According to ML-r²SCAN, Co and Sb on each other's sites in Zr3Co4SbP2 (space group P4/nmm) (charge: 0) has a close anti-site pair energy of 2.60 eV.
According to ML-r²SCAN, the interchange of one Bi atom and one Nd atom in NdBi$_2$O$_4$Br (space group P4/mmm, #123) (charge: 0) has a close anti-site pair energy of 0.49 eV.
According to ML-r2SCAN+rVV10, the interchange of one S atom and one Zn atom in Hg$_5$Zn$_7$S$_{12}$ (space group P2$_1$, #4) (charge: 0) has a close anti-site pair energy of 3.77 eV.
According to ML-r²SCAN, the interchange of one O atom and one Se atom in Dy$_2$O$_2$Se (space group P$\bar{3}$m1, #164) (charge: 0) has a close anti-site pair energy of 3.94 eV.
At the ML-r²SCAN level, the interchange of one Ti atom and one Tb atom in TbTiTaN$_4$ (space group P2$_1$/c, #14) (charge: 0) shows a close anti-site pair energy of 2.04 eV.
According to ML-r2SCAN+rVV10, Cr and Se on each other's sites in Cr14Rh17Se7S15 (space group Pmmm) (charge: 0) has a close anti-site pair energy of 3.01 eV.
At the ML-r²SCAN level, Co and Ga on each other's sites in ThCoGa (space group P-1) (charge: 0) shows a close anti-site pair energy of 1.01 eV.
According to ML-r2SCAN+rVV10, the interchange of one Bi atom and one In atom in InBiS$_3$ (space group P$\bar{3}$1m, #162) (charge: 0) has a close anti-site pair energy of 0.38 eV.
At the ML-r2SCAN+rVV10 level, Cd and Sn on each other's sites in CdSnP2 (space group I-42d) (charge: 0) shows a close anti-site pair energy of 0.96 eV.
According to ML-r²SCAN, the interchange of one Sr atom and one Ge atom in Sr$_2$CaGe$_6$O$_{15}$ (space group P$\bar{6}$2c, #190) (charge: 0) has a close anti-site pair energy of 4.69 eV.
At the ML-r²SCAN level, the interchange of one Th atom and one La atom in LaThSe$_2$ (space group R$\bar{3}$m, #166) (charge: 0) shows a close anti-site pair energy of 0.40 eV.
At the ML-r²SCAN level, the Sr_Pt–Pt_Sr double antisite in Sr2PdPtO6 (space group R-3) (charge: 0) shows a close anti-site pair energy of 3.61 eV.
At the ML-r2SCAN+rVV10 level, Sb and Sn on each other's sites in Y8Sn9Sb14Te2 (space group P63/mmc) (charge: 0) shows a close anti-site pair energy of 0.22 eV.
According to ML-r²SCAN, the interchange of one Zn atom and one Ir atom in SrIrZn$_4$ (space group Pmma, #51) (charge: 0) has a close anti-site pair energy of 0.89 eV.
At the ML-r²SCAN level, the interchange of one S atom and one O atom in Mg$_5$O$_4$S (space group Immm, #71) (charge: 0) shows a close anti-site pair energy of 3.68 eV.
According to ML-r²SCAN, the interchange of one Ge atom and one Zr atom in ZrGe$_3$ (space group I4/mmm, #139) (charge: 0) has a close anti-site pair energy of 2.40 eV.